Estimates, from a fitted model

For each compound: ML-estimated formation energy [eV per atom]; ML-estimated Debye temperature [K]; ML-estimated bulk modulus [GPa]
SnY: -0.87, 280, 69
Sm2O2(SeO4): -2.67, 390, 130
CrTbSe3 [#62]: -1.40, 270, 80
Eu4Pb3: -0.70, 140, 33
NdGa3: -0.60, 280, 70
CaH4SeO6: -1.48, 360, 40
NaCa0.04Mn0.96O2.058: -2.07, 550, 110
CsAuI4: -0.66, 94, 11
LaAl0.42Ni4.58: -0.31, 370, 130
Eu2Yb3Cl13: -2.62, 210, 34
CdB2O4: -2.36, 550, 160
NaGaF4: -3.01, 370, 51
Cl2O3: 0.01, 190, 12
NO3: -0.03, 220, 9
SnO3: -1.18, 400, 90
Mg2In [#74]: -0.13, 230, 42
CoNa5Se4: -1.04, 220, 27
AuNaO2: -0.89, 280, 67
Mg2Se3O8: -1.68, 380, 50
P3O5: -1.98, 280, 14
ordered Br2.5Cl2.5Ta: -1.25, 120, 11
YBrO: -3.31, 260, 43
RbFeBiAs2AgO9: -1.48, 300, 68
SeI4: 0.03, 100, 10